Surrogate-model predictions

ML-r²SCAN+rVV10 predicts that the fcc Cu(100)/tetragonal BaZrN<sub>2</sub>(001) interface (remark: this method failed a lab check: work of separation) has a work of separation of 1.01 J/m².
ML-r²SCAN+rVV10 gives the hexagonal Re(0001)/monoclinic Pd<sub>7</sub>Se<sub>2</sub>(10-1) interface a work of separation of 3.53 J/m².
ML-r²SCAN+rVV10 predicts that the fcc Al(100)/fcc Ni(100) interface has a work of separation of 4.76 J/m².
ML-r²SCAN+rVV10 gives the L12 Ni<sub>3</sub>Si(100)/tetragonal Hf<sub>3</sub>Te<sub>2</sub>(001) interface a work of separation of 1.76 J/m².